Rough figures, taken from calculations and perturbed at random

According to approximate hybrid DFT (HSE06), a Sc–S defect pair ($\mathrm{Sc_{Hf}}$–$\mathrm{S_{O}}$) in monoclinic HfO$_{2}$ (P2$_{1}$/c) (remark: a level of S_O–Sc_Hf may be missing) has a pairing energy (E$_{F}$ = E$_{v}$ + E$_{g}$/2, > 0 is attractive) of 0.31 eV.